Machine-learning estimates, not calculations

Q: What does ML-HSE06 give for the Ca(Hf)-N(i) associate in monoclinic HfO2 [P21/c]?
A: The binding energy (positive if they attract) (between neutral defects) is 3.77 eV.

Task: estimate the ML-predicted HSE06 result for the Si(B)-Fe(i) associate in c-BN.
Answer: binding energy (positive if they attract) (Si_B(+1) + Fe_i(+2) → Si_B–Fe_i(+3)) -1.52 eV

Q: What does surrogate HSE06 give for the Al(C)-Cl(C) associate in C [Fd-3m]?
A: The binding energy (positive if they attract) (Al_C(-1) + Cl_C(+1) → Al_C–Cl_C(0)) is 2.42 eV.

Q: What does estimated HSE06 give for the Be(Ti)-K(i) associate in anatase (TiO2)?
A: The binding energy (positive if they attract) (Fermi level at the host's own trapped hole's level) is 0.45 eV.

Q: What does ML-HSE06 give for the C(i)-H(i) associate in cubic Y2O3?
A: The binding energy (positive if they attract) (C_i(+4) + H_i(+1) → C_i–H_i(+5)) is -1.12 eV.

Task: estimate the ML-estimated HSE06 result for the V(Ga)-Cu(i) associate in hexagonal GaN.
Answer: binding energy (positive if they attract) (between neutral defects) 5.36 eV

Q: What does ML-estimated HSE06 give for the Ga(As)-Mg(Ga) associate in zinc-blende GaAs?
A: The binding energy (positive if they attract) (Fermi level at the valence band's top) is 0.84 eV.

Q: What does ML-predicted HSE06 give for the Lu(Be)-S(O) associate in wurtzite BeO [P63mc]?
A: The binding energy (positive if they attract) (Lu_Be(-1) + S_O(0) → Lu_Be–S_O(-1)) is 1.74 eV.

Q: What does ML-HSE06 give for Be on In's site next to Sn on In's site in bixbyite In2O3 [Ia-3]?
A: The binding energy (positive if they attract) (Be_In(-1) + Sn_In(+1) → Be_In–Sn_In(0)) is 0.43 eV.

Task: estimate the surrogate HSE06 result for the C(N)-In(Si) associate in beta-Si3N4 [P63/m].
Answer: binding energy (positive if they attract) (C_N(0) + In_Si(-1) → C_N–In_Si(-1)) -0.01 eV

Q: What does surrogate HSE06 give for the I(O)-Y(Sn) associate in rutile SnO2 [P42/mnm]?
A: The binding energy (positive if they attract) (I_O(+1) + Y_Sn(-1) → I_O–Y_Sn(0)) is 0.81 eV.

Task: estimate the surrogate HSE06 result for B on Al's site next to interstitial O in theta-Al2O3 [C2/m].
Answer: binding energy (positive if they attract) (B_Al(0) + O_i(0) → B_Al–O_i(0)) 0.78 eV